Predictions of a model fitted to DFT for materials that may not exist (not first-principles results)

* AsGeSe in C2/m, #12, N on the Se site: ML-HSE06 (remark: further charges may be stable) (0/-) level's depth below the conduction band minimum 0.7 eV